{"compound": "La6Y4Ga3Si5", "space_group": "Pm", "method": "ML-r2SCAN", "mean interband ε″ (800–2500 nm)": 25.0}
{"compound": "PdRuCe", "space_group": "P3_121, no. 152", "method": "ML-r2SCAN", "mean interband ε″ (800–2500 nm)": 48.8}
{"compound": "CuPt2P", "space_group": "Cmcm", "method": "ML-r2SCAN", "mean interband ε″ (800–2500 nm)": 27.3}
{"compound": "Pt6Ir3Ni4Fe2", "space_group": "Immm, no. 71", "method": "ML-r2SCAN", "mean interband ε″ (800–2500 nm)": 78.5}